# Surrogate-model predictions (not first-principles results)

Calculations on Bi2PtSn6 (P-31m) with ML-DFT (r2SCAN) yield an interband contribution to ε_2 at 1 eV of 64. Calculations on Al2AuLaZn (C2) with ML-DFT (r2SCAN) yield an interband contribution to ε_2 at 1 eV of 25.5. With ML-DFT (r2SCAN), we obtain for C6Hf5Pt (C2/m) an interband contribution to ε_2 at 1 eV of 31.8. With ML-r2SCAN+rVV10, we obtain for La6As3PSe2 (C2/m) an interband contribution to ε_2 at 1 eV of 0.227. With ML-DFT (r2SCAN), we obtain for Ac3CaRu (Cmmm) an interband contribution to ε_2 at 1 eV of 31.9. Calculations on Ag5Ga7Mg (Imm2) with ML-DFT (r2SCAN) yield an interband contribution to ε_2 at 1 eV of 77. Calculations on NbSiTi (Pnma) with ML-DFT (r2SCAN) yield an interband contribution to ε_2 at 1 eV of 33.2. With ML-DFT (r2SCAN), we obtain for PdRh3Sb4 (P2/m) an interband contribution to ε_2 at 1 eV of 29.6.